Neural-network predictions for known or invented materials.

## Cs2PtZn (P-3m1, No. 164)
ML-DFT-r2SCAN results
ρ(300 K): 31.2 μΩ·cm

## Sb2S3(101) contacted by fcc Co(110), fit 2
ML-r2SCAN+rVV10 with HSE06 band edges results
remark: this method failed a lab check
Schottky barrier to the conduction band: 0.91 eV

## HgZnS (43.75% Hg)/MgS heterostructure, strained to InP (110)
ML-HSE06 + SOC results
remark: this method failed a lab check
conduction band offset ΔEc (positive if lower in Hg0.4375Zn0.5625S): 1.60 eV

## MgAl4S7 (F-43m, No. 216)
ML-DFT-HSE06 results
optical permittivity ε_opt: 4.84

## Mg4Rh5In (R-3m)
ML-DFT-r2SCAN results
Drude plasma energy ħΩ_p: 6.18 eV

## Ta20.9Si4.5Ge4.5O70.1 glass
ML-r2SCAN with HSE06's shift results
remark: a learned potential made the glass; this method failed a lab check
predicted Eg (Tauc): 4.87 eV

## CsCuIn2S4(01-12) slab (P-3m1, No. 164)
ML-r2SCAN+rVV10 results
ionization energy: 4.46 eV

## Ga3Ir/amorphous ZrO2
ML-DFT-r2SCAN results
remark: a learned potential made the glass
W_sep (unrelaxed): 0.99 J m⁻²